Task: estimate the ML-r²SCAN+rVV10 shifted to the HSE06 gap result for Na4BaBr6 in Cmcm.
Answer: efficiency of an ideal solar cell 0.5 μm thick by direct absorption 0 %

Q: What does ML-r²SCAN+U shifted to the HSE06 gap give for V2MoIr2WO12 in C2/m?
A: The efficiency of an ideal solar cell 0.5 μm thick by direct absorption is 26 %.

Q: What does ML-r²SCAN+rVV10 shifted to the HSE06 gap give for Y2In2Hg2TeSe7 in P2?
A: The efficiency of an ideal solar cell 0.5 μm thick by direct absorption is 25 %.

Q: What does ML-r²SCAN+rVV10 shifted to the HSE06 gap give for HgInScSe4 in I-4?
A: The efficiency of an ideal solar cell 0.5 μm thick by direct absorption is 18 %.